{"formula": "SiO₂/HfO₂ (amorphous, oxide dipole layer with Th/Ti = 50/50)", "xc": "ML-r2SCAN meta-GGA", "remark": "a learned potential made the glass; this method failed a lab check; the HfO2 is largely crystalline", "gate threshold voltage shift [V]": -0.218}
{"formula": "C15H18N2O", "sg": "P-1", "case": "(-212) surface, from the bulk band edges", "xc": "ML-HSE06 hybrid DFT", "ionization potential [eV]": 5.74}
{"formula": "amorphous Ga₆Ge₂₀Se₁₈S₅₆", "xc": "ML-r2SCAN+D3", "remark": "a learned potential made the glass", "predicted energy gap excluding band tails [eV]": 2.02}
{"formula": "PtGe15O32", "sg": "C2/m", "xc": "ML-GGA-PBEsol", "shear modulus μ [GPa]": 136}
{"formula": "Y3LaS6", "sg": "R-3", "xc": "ML-HSE06 hybrid DFT", "ε_∞": 5.03}
{"formula": "rhombohedral Y₂Th₃(0001)", "sg": "R3̄m, rhombohedral", "xc": "ML-r2SCAN+rVV10", "work function Φ [eV]": 3.59}
{"formula": "orthorhombic U₄Ni₁₆Sn₃Pb(103)", "sg": "Imma, orthorhombic", "xc": "ML-r2SCAN meta-GGA", "work function Φ [eV]": 3.99}
{"formula": "Cr(110) on PtCoO2(11−20) (delafossite structure)", "xc": "ML-r2SCAN+rVV10", "remark": "this method failed a lab check", "separation work [J m⁻²]": 3.82}